Surrogate-model predictions

{"formula": "alpha-aluminum(III) oxide", "case": "scandium replacing aluminum neighboring an oxygen self-interstitial (Sc(Al)–O(i))", "xc": "ML-HSE06", "pair binding energy for (Sc(Al)-O(i))²⁺ from Sc(Al)⁺ + O(i)⁺ (energy cost of separating the pair) [eV]": 0.55}
{"formula": "hafnium zirconate", "sg": "No. 7", "case": "lithium replacing hafnium neighboring phosphorus replacing hafnium (LiHf–PHf), compositionally ordered alloy", "xc": "ML-estimated HSE06", "remark": "shallow levels aren't counted", "trap depth Ec − Et (4-/6-) [eV]": 0.17}
{"formula": "ZnSe", "sg": "F-43m", "case": "Pt migration by the interstitial mechanism, zinc-blende, charge +2", "xc": "estimated r2SCAN", "migration barrier [eV]": 0.78}
{"formula": "diamond cubic elemental silicon", "sg": "No. 227", "case": "substitutional magnesium neighboring substitutional nitrogen (MgSi–NSi)", "xc": "estimated HSE06", "pair binding energy for (Mg(Si)-N(Si))⁻ from Mg(Si)⁻ + N(Si)⁰ (energy cost of separating the pair) [eV]": 2.5}
{"formula": "GaN", "sg": "P63mc", "case": "Mn migration by the interstitial mechanism, wurtzite, charge +4", "xc": "surrogate HSE06", "migration barrier [eV]": 1.86}
{"formula": "hafnium(IV) oxide", "sg": "No. 29", "case": "phosphorus replacing oxygen neighboring silicon replacing hafnium (PO–SiHf)", "xc": "ML-estimated HSE06", "remark": "shallow levels aren't counted", "trap level Et − Ev (-/3-) [eV]": 5.53}
{"formula": "4H-carborundum", "case": "silicon antisite on the carbon site neighboring an interstitial cobalt atom (Si(C)–Co(i))", "xc": "estimated HSE06", "pair binding energy for neutral defects (energy cost of separating the pair) [eV]": 0.45}
{"formula": "tetragonal zirconium(IV) oxide", "sg": "No. 137", "case": "interstitial hafnium diffusion, charge state +2", "xc": "surrogate r2SCAN", "migration barrier [eV]": 2.12}
{"formula": "h-BN", "sg": "P63/mmc", "case": "interstitial Na next to interstitial Na", "xc": "surrogate HSE06", "remark": "shallow levels aren't counted", "trap level Et − Ev (2+/0) [eV]": 3.57}
{"formula": "β-trisilicon tetranitride", "case": "carbon replacing silicon neighboring manganese replacing silicon (CSi–MnSi)", "xc": "surrogate HSE06", "pair binding energy for Fermi energy at the valence band edge (energy cost of separating the pair) [eV]": 0.24}
{"formula": "zincblende gallium monophosphide", "sg": "No. 216", "case": "hafnium replacing gallium neighboring an interstitial nitrogen atom (Hf(Ga)–N(i))", "xc": "estimated HSE06", "remark": "shallow levels aren't counted", "trap level Et − Ev (+/0) [eV]": 0.48}
{"formula": "TiO2", "sg": "P42/mnm", "case": "Mn migration by the interstitial mechanism, rutile, charge +2", "xc": "ML-r2SCAN", "migration barrier [eV]": 0.85}
{"formula": "alpha-quartz silicon(IV) oxide", "case": "tin replacing silicon neighboring an interstitial iron atom (Sn(Si)–Fe(i))", "xc": "ML-predicted HSE06", "remark": "shallow levels aren't counted", "trap level Et − Ev (-/2-) [eV]": 7.42}
{"formula": "wurtzite aluminium nitride", "case": "selenium replacing nitrogen neighboring a nitrogen vacancy (SeN–VN)", "xc": "estimated HSE06", "remark": "shallow levels aren't counted", "trap level Et − Ev (4+/3+) [eV]": 0.42}
{"formula": "rocksalt magnesium monoxide", "case": "chlorine replacing oxygen neighboring an oxygen vacancy (ClO–VO)", "xc": "ML-HSE06", "pair binding energy for (Cl(O)-V(O))⁺ from Cl(O)⁺ + V(O)⁰ (energy cost of separating the pair) [eV]": 0.17}
{"formula": "rutile tin(IV) oxide", "sg": "No. 136", "case": "fluorine replacing oxygen neighboring lithium replacing tin (FO–LiSn)", "xc": "surrogate HSE06", "pair binding energy for (F(O)-Li(Sn))⁻ from F(O)⁺ + Li(Sn)²⁻ (energy cost of separating the pair) [eV]": 1.79}